Estimates, from a fitted model

ML-estimated fundamental gap [eV]
Ba$_2$YInS$_5$ | 2.98
Cu$_{0.7125}$Rb$_{0.0375}$Tl$_{0.2}$InTe$_2$ | 0.91
Ba$_{0.96}$Eu$_{0.04}$GeS$_3$ | 2.57
Rb$_2$FeNb$_2$Se$_{11}$ | 1.07
Sr$_2$Bi$_3$(AsS)$_2$ | 0.53
Rb$_{2.34}$Dy$_2$Cu$_{1.66}$Se$_5$ | 1.76
P$_8$Se$_9$S$_5$ | 2.40
K$_{0.25}$Rb$_{0.75}$CuSe | 1.51